a-B0.457C0.543:H (8 at.% H, density 2.450 g/cm³) by ML-r²SCAN+rVV10 (remark: a learned potential made the glass) → Young's modulus (Y) 323 GPa
amorphous Ti/Mg-doped SnO2 (9 cation % Ti and 6 cation % Mg) by ML-r²SCAN+rVV10 (remark: a learned potential made the glass) → Young's modulus (Y) 129 GPa
a-Si22.9Mg20.3O38N18.7 by ML-r²SCAN+rVV10 (remark: a learned potential made the glass) → Young's modulus (Y) 136 GPa
amorphous Fe6Ni3P alloy by ML-DFT-r2SCAN (remark: a learned potential made the glass; the modulus is about 15% above a fully relaxed glass's) → Young's modulus (Y) 138 GPa
amorphous Sn58Ti21In21 oxide by ML-r²SCAN+rVV10 (remark: a learned potential made the glass) → Young's modulus (Y) 123 GPa
amorphous C49B30Al21 at 3.011 g/cm³ by ML-r²SCAN+rVV10 (remark: a learned potential made the glass) → Young's modulus (Y) 403 GPa
amorphous silicon-boron-fluorine (19 at.% Si, 73 at.% B and 8 at.% F, density 2.221 g/cm³) by ML-r²SCAN+rVV10 (remark: a learned potential made the glass) → Young's modulus (Y) 188 GPa
a-Hf-Ta-Si-O (cation ratio Hf:Ta:Si = 44:31:25) by ML-r²SCAN+rVV10 (remark: a learned potential made the glass) → Young's modulus (Y) 99 GPa
amorphous gallium-selenium (33 at.% Ga and 67 at.% Se) by ML-r²SCAN+rVV10 (remark: a learned potential made the glass) → Young's modulus (Y) 28.0 GPa
a-In-Ta-Ga-O (cation ratio In:Ta:Ga = 47:38:15) by ML-r²SCAN+rVV10 (remark: a learned potential made the glass) → Young's modulus (Y) 102 GPa
amorphous zinc-antimony-selenium (22 at.% Zn, 22 at.% Sb and 56 at.% Se) by ML-r²SCAN+rVV10 (remark: a learned potential made the glass) → Young's modulus (Y) 26.1 GPa
amorphous magnesium-boron-hydrogen (63 at.% Mg, 7 at.% B and 30 at.% H, density 2.886 g/cm³) by ML-r²SCAN+rVV10 (remark: a learned potential made the glass) → Young's modulus (Y) 121 GPa